These calculated values have been blurred a little, so none is exact.

Approximate HSE06 + SOC predicts the change in electron Schottky barrier height for B for Si in the film (site 4, with 3 Ti, 1 Ge and 2 Si as neighbours) at a contact of amorphous Ti0.50(Si,Ge)0.50 on Si0.5Ge0.5, wide sample 9 to be 0.0 eV.
Next is Sn in a void of the film (site 1, with 2 Ti and 6 Si as neighbours) at a contact of amorphous Ti0.50Si0.50 on Si, sample 8, where approximate r2SCAN (VASP, relaxed, spin orbit: False) puts the change in electron Schottky barrier height at 0.03 eV.
For P in a void of the film (site 2, with 2 Ti, 3 Ge and 1 Si as neighbours) at a contact of amorphous Ti0.50(Si,Ge)0.50 on Si0.5Ge0.5, sample 17, the approximate r2SCAN (VASP, relaxed) change in electron Schottky barrier height is about 0.03 eV.
Estimated change in electron Schottky barrier height for substitutional C on Si site 11 (7 Ti and 2 Si neighbors) in the film of the amorphous Ti<sub>0.50</sub>Si<sub>0.50</sub>/Si contact (sample 7) (approximate r2SCAN (VASP, relaxed, k points: 4)): about 0.13 eV.
Estimated change in electron Schottky barrier height for In-doped a-Hf<sub>0.50</sub>Si<sub>0.50</sub>/Si contact sample 4 (dopant on Si site 4, layer 2, coordination: 1 Hf + 4 Si) (approximate r2SCAN (VASP, relaxed, k points: 4, spin orbit: False)): about 0.0 eV.
Within approximate r2SCAN (VASP, unrelaxed), the change in electron Schottky barrier height for a substitutional sulfur dopant at the amorphous-Ti<sub>0.50</sub>Si<sub>0.50</sub>-on-Si contact (wide sample 1, atomic layer 1, Si site 1, neighbouring atoms: 2 Ti and 3 Si) comes to -0.09 eV.
The approximate HSE06 + SOC change in electron Schottky barrier height for Sb substituting for Ge in plane 5 (site 3, 2 Ge and 2 Si neighbors) at the a-Ti<sub>0.50</sub>(Si,Ge)0.50/Si<sub>0.5</sub>Ge<sub>0.5</sub> interface, sample 2 is -0.9 eV.
The change in electron Schottky barrier height obtained with approximate HSE06 + SOC for wide sample 5 of the contact of amorphous Ti<sub>0.50</sub>Si<sub>0.50</sub> on silicon with Si replaced by As at plane 4, site 1 (4 Si neighbours) is about -0.45 eV.
For substitutional P on Si site 3 (2 Ti, 2 Ge and 2 Si neighbors) in plane 1 of the amorphous Ti<sub>0.33</sub>(Si,Ge)0.67/Si<sub>0.5</sub>Ge<sub>0.5</sub> interface (sample 4), the approximate HSE06 + SOC change in electron Schottky barrier height is 0.01 eV.
Evaluating the change in electron Schottky barrier height for substitutional C on Si site 11 (7 Ti and 2 Si neighbors) in the film of the amorphous Ti<sub>0.50</sub>Si<sub>0.50</sub>/Si contact (sample 7) with approximate r2SCAN (VASP, relaxed, k points: 4) gives about -0.1 eV.
Checked the approximate HSE06 (VASP, unrelaxed) change in electron Schottky barrier height for Al_Ge at the a-Ti<sub>0.50</sub>(Si,Ge)0.50/Si<sub>0.5</sub>Ge<sub>0.5</sub> interface (layer 1, site 4, neighbors: 3 Ti + 2 Ge + 1 Si, sample 9) and got about 0.22 eV.
Density functional theory with approximate HSE06 + SOC puts the change in electron Schottky barrier height for Se-doped a-Ti<sub>0.33</sub>(Si,Ge)0.67/Si<sub>0.5</sub>Ge<sub>0.5</sub> contact sample 4 (dopant on Si site 1, plane 2, coordination: 1 Ge + 3 Si) at -0.20 eV.
With approximate HSE06 + SOC, the change in electron Schottky barrier height for Sn-doped a-Ti<sub>0.33</sub>(Si,Ge)0.67/Si<sub>0.5</sub>Ge<sub>0.5</sub> contact sample 4 (dopant on Si site 2, plane 3, coordination: 1 Ge + 3 Si) is 0.10 eV.
Result for the carbon dopant replacing silicon at site 2 of atomic plane 4 (coordinated by 4 Si) at the interface between silicon and amorphous Ti<sub>0.50</sub>Si<sub>0.50</sub>, sample 26, approximate r2SCAN (Ansatz, unrelaxed, k points: 4) level, change in electron Schottky barrier height: about 0.16 eV.
The approximate HSE06 (VASP, unrelaxed) prediction for the change in electron Schottky barrier height of wide sample 1 of the contact of amorphous Ti<sub>0.50</sub>Si<sub>0.50</sub> on silicon with Si replaced by P at plane 5, site 8 (4 Si neighbours) is -0.38 eV.
The approximate r2SCAN (VASP, relaxed) number for the change in electron Schottky barrier height of Ga for Si in the film (site 8, with 7 Ti and 2 Si as neighbours) at a contact of amorphous Ti0.50Si0.50 on Si, sample 23 is -0.08 eV.
Note on the antimony dopant replacing silicon at site 1 of atomic plane 5 (coordinated by 4 Si) at the interface between silicon and amorphous Ti<sub>0.50</sub>Si<sub>0.50</sub>, sample 14: change in electron Schottky barrier height with approximate HSE06 + SOC is about -0.77 eV.
